| Compound | Theory | Remark | Young's modulus of elasticity [GPa] |
|---|---|---|---|
| amorphous silicon-carbon-hydrogen (29 at.% Si, 37 at.% C and 34 at.% H, 2.224 g/cc) | ML-r2SCAN+rVV10 | a learned potential made the glass | 160 |